| Formula | Theory | Remark | Formation energy per atom [eV atom⁻¹] |
|---|---|---|---|
| germanium-silicon-selenium glass (31 at.% Ge, 47 at.% Si and 22 at.% Se) | ML-r2SCAN+D3 | a learned potential made the glass | -0.17 |
| Si17.3Ta14.9Al3.2O40.7N23.9 glass | ML-r2SCAN | a learned potential made the glass | -2.14 |
| germanium-arsenic-antimony-tellurium glass (17 at.% Ge, 9 at.% As, 43 at.% Sb and 31 at.% Te) | ML-r2SCAN+D3 | a learned potential made the glass | 0.05 |
| amorphous As16Sb13Te71 | ML-r2SCAN+D3 | a learned potential made the glass | 0.08 |
| Sr17.9Al14.8Si12.1O37.6N17.7 glass | ML-r2SCAN | a learned potential made the glass | -2.50 |
| gallium-titanium-germanium-tellurium-selenium glass (13 at.% Ga, 4 at.% Ti, 12 at.% Ge, 12 at.% Te and 59 at.% Se) | ML-r2SCAN+D3 | a learned potential made the glass | -0.30 |
| germanium-antimony-selenium glass (21 at.% Ge, 12 at.% Sb and 67 at.% Se) | ML-r2SCAN+D3 | a learned potential made the glass | -0.17 |
| Ti11.7Ta10.7Si9.1O68.5 glass | ML-r2SCAN | a learned potential made the glass | -2.90 |
| amorphous Si19Sb9As30S42 | ML-r2SCAN+D3 | a learned potential made the glass | -0.30 |
| amorphous Si82Ta10Al8 oxynitride with 6% N | ML-r2SCAN | a learned potential made the glass | -2.78 |
| amorphous Al62Ti22Ta16 oxynitride with 18% N | ML-r2SCAN | a learned potential made the glass | -2.68 |
| amorphous Al55Sc28S8Sr9 oxide | ML-r2SCAN | a learned potential made the glass | -3.28 |
| Ga33.4Y10.5O36.4N19.6 glass | ML-r2SCAN | a learned potential made the glass | -1.97 |
| Si34.3Al2.6O44.2N18.9 glass | ML-r2SCAN | a learned potential made the glass | -2.26 |
| Al23.1Si17.4O39.2N20.2 glass | ML-r2SCAN | a learned potential made the glass | -2.32 |
| Si17.5Y9.5Sc6.9La2.6O63.5 glass | ML-r2SCAN | a learned potential made the glass | -3.37 |
| arsenic-tellurium-selenium glass (21 at.% As, 42 at.% Te and 37 at.% Se) | ML-r2SCAN+D3 | a learned potential made the glass | 0.07 |
| amorphous Te21As23Sb56 | ML-r2SCAN+D3 | a learned potential made the glass | 0.02 |
| La22.8Si15.9O52.1N9.2 glass | ML-r2SCAN | a learned potential made the glass | -3.13 |
| arsenic-selenium-sulfur glass (52 at.% As, 14 at.% Se and 34 at.% S) | ML-r2SCAN+D3 | a learned potential made the glass | -0.02 |
| Si28.6Y7.6O54.2N9.6 glass | ML-r2SCAN | a learned potential made the glass | -2.76 |
| Si15.8Y10.2Ti9.1O65 glass | ML-r2SCAN | a learned potential made the glass | -3.22 |
| Ga39.1Mg2.5O53.2N5.3 glass | ML-r2SCAN | a learned potential made the glass | -2.13 |
| Al21.4Si18.3O43.4N16.9 glass | ML-r2SCAN | a learned potential made the glass | -2.43 |
| gallium-germanium-tellurium-sulfur glass (17 at.% Ga, 27 at.% Ge, 43 at.% Te and 13 at.% S) | ML-r2SCAN+D3 | a learned potential made the glass | -0.16 |
| amorphous Al oxynitride with 10% N | ML-r2SCAN | a learned potential made the glass | -2.89 |
| amorphous As22Bi78 | ML-r2SCAN+D3 | a learned potential made the glass | -0.22 |
| gallium-tellurium glass (34 at.% Ga and 66 at.% Te) | ML-r2SCAN+D3 | a learned potential made the glass | -0.21 |
| amorphous Mg44Si38Al11Ta7 oxide | ML-r2SCAN | a learned potential made the glass | -2.95 |
| Si20.9Y15.2Ti1.9O49.7N12.4 glass | ML-r2SCAN | a learned potential made the glass | -2.89 |
| Si21.7La7.1Y6.8O64.3 glass | ML-r2SCAN | a learned potential made the glass | -3.26 |
| antimony-tellurium-selenium glass (18 at.% Sb, 57 at.% Te and 25 at.% Se) | ML-r2SCAN+D3 | a learned potential made the glass | 0.01 |